These calculated values have been blurred a little, so none is exact.

Within the approximate r²SCAN+rVV10 approximation, the work of separation per unit area for Fm-3m MgS(100) on I-42m Cu2CdGeSe4(001) takes the value about 0.47 J m-2.
The approximate r²SCAN+rVV10 work of separation per unit area for Cmcm Gd3NbO7(100) on Fm-3m Cs2TeCl6(110) is 1.5 J m-2.
Question: For R-3m PtCoO2(01-12) on P-4m2 AlInAs2(100) [zincblende (110)] (remark: this method failed a lab check: work of separation), what is the work of separation per unit area in approximate r²SCAN+rVV10? Answer: about 1.59 J m-2.
The predicted work of separation per unit area for I4/mcm Ba3SiO5(110) on Pnna BiNbO4(010), using approximate r²SCAN+rVV10, is 1.6 J m-2.
For the work of separation per unit area of I4/mcm Mo5Si3(110) on Pbcn AlTaO4(010) (remark: this method failed a lab check: work of separation), approximate r²SCAN+rVV10 yields 1.3 J m-2.
Note on the In(101)/BaO-terminated BaSnO3(001) interface (remark: this method failed a lab check: a work of adhesion's change between two substrates): interface separation energy with approximate r²SCAN+rVV10 is about 1.0 J m-2.
For the work of separation per unit area for the tetragonal CuBSe2(101)/tetragonal Sr2TiO4(001) interface, the approximate r²SCAN+rVV10 value is about 1.2 J m-2.
Modelling the hexagonal ThIr5(0001)/hexagonal AlB2(0001) interface with approximate r²SCAN+rVV10, one finds that the work of separation per unit area is about 6.34 J m-2.
The entry for the cubic Ag(111)/orthorhombic Ta3N5(001) interface (remark: this method failed a lab check: work of separation) records the approximate r²SCAN+rVV10 work of separation per unit area as about 1.53 J m-2.
Approximate r²SCAN+rVV10 | the hexagonal V2AlC(0001)/tetragonal Ga2AsP(100) [zincblende (110)] interface (remark: this method failed a lab check: work of separation) | work of separation per unit area | about 2.81 J m-2
Using approximate r²SCAN+rVV10, we find that the work of separation per unit area for the tetragonal NaMgAs(001)/orthorhombic SrZnO2(100) interface is 1.3 J m-2.
